tetragonal Ga2Cu2Na2Se5(102) (space group I-4, tetragonal); ML-r2SCAN+rVV10; valence band maximum below the vacuum level: 4.76 eV
monoclinic ZnCu3O4(11-1) (space group P2/c, monoclinic); ML-r²SCAN; valence band maximum below the vacuum level: 5.15 eV
Al39LaN40 (space group Cm), (010) surface; ML-r²SCAN; valence band maximum below the vacuum level: 4.84 eV
Al4Zr3O12 (space group P1), (110) surface; ML-r²SCAN; valence band maximum below the vacuum level: 6.90 eV